Ca2ZnHgSe2S2 (space group C222) by ML-HSE06 -> estimated direct gap E_g^dir 2.23 eV
LaMn₂Ni₂O₁₂Sr₃ (space group P1, no. 1) by ML-r²SCAN+U -> longitudinal wave speed c_L 6.71 km/s
Bi₂ORa₄ (space group I4mm, no. 107) by ML-r2SCAN -> estimated volume deformation potential of the minimum direct band gap -0.06 eV
CaLa₄N₂Sr (space group P2/m, no. 10) by ML-r²SCAN+rVV10 -> resistivity scaling figure of merit ρλ for the best axis 27.0 ×10⁻¹⁶ Ω m²
LaMg2ScAg4F14 (space group P21/c) by ML-r2SCAN -> vibrational frequency with the highest IR intensity 392 cm^-1
P63/mmc Ta3AlC2(0001) on R-3m KHoS2(10-11) by ML-r²SCAN+rVV10 -> shortest distance across the interface 2.49 Å
Tm2Au5F21 (space group P-1) by ML-r2SCAN -> gap to the next-higher conduction band 0.03 eV
a-Si–B–O–N (35.5 at.% Si, 3.5 at.% B, 30.5 at.% O and 30.5 at.% N) by ML-r²SCAN+rVV10 (remark: a learned potential made the glass) -> mean bond distance 1.669 Å
BiNa₅O₁₂Th₂Zn₂ (space group P-1, no. 2) by ML-r²SCAN shifted to the HSE06 gap -> n at 589 nm 2.07
Ba₂Ca₃FeO₁₂Sr₆ (space group P-3m1, no. 164), antisite Sr on the Ca sublattice (Sr_Ca), in the growth that favours it most by ML-r²SCAN with HSE06 band edges (remark: further charges may be stable) -> energy of formation for net charge +1 with the electron chemical potential at the VBM -0.41 eV
Al4In6Te10S3O2 (space group C2/m) by ML-r²SCAN with spin–orbit coupling -> conduction-band spin-splitting constant α 0.0000 eV Å
Cs2MnSe2 (space group Ibam) by ML-r²SCAN+rVV10 -> bulk modulus B 20 GPa